Machine-learning estimates for materials that may not exist

Task: estimate the ML-r2SCAN meta-GGA result for a neutral vacancy on the N sublattice in C$_{22}$H$_{30}$N$_{4}$O$_{2}$ [P$\bar{1}$, #2] (at the N-rich extreme).
Answer: ΔE$_{f}$ 1.45 eV